ML estimates (not first-principles results)

compound; space group; case; functional; remark; result
amorphous C₈Ga₃₇H₁₇N₃₈ (density 2.725 g/cm³); -; -; ML-r2SCAN+rVV10; a learned potential made the glass; modulus of elasticity in tension 231 GPa
K2SnF6·H2O; Fddd; (031) surface; ML-r2SCAN; -; surface energy 0.23 J/m2